- CaAu2In5 (Immm): ML-DFT-r2SCAN intrinsic resistivity at 300 K 19.5 micro-ohm cm
- amorphous As25Y39Te36: ML-DFT-r2SCAN (remark: a learned potential made the glass) dielectric constant κ (static) 20.7
- La2N2Se (C2/c): ML-DFT-r2SCAN conduction-band effective mass 0.58 m_0
- EuMgSi (Pnma): ML-DFT-HSE06 estimated energy band gap 0.00 eV